Machine-learning estimates, not calculations

{"formula": "rhombohedral LaAlO3", "sg": "R-3c", "case": "Zr at an Al site paired with a C_i interstitial", "xc": "estimated HSE06", "remark": "shallow levels aren't counted", "energy of the +1/0 transition above the valence band top [eV]": 3.56}
{"formula": "polar orthorhombic HfO2", "case": "Te-on-O substitution with the H interstitial as its nearest neighbour", "xc": "surrogate HSE06", "remark": "shallow levels aren't counted", "energy of the +5/+3 transition above the valence band top [eV]": 1.04}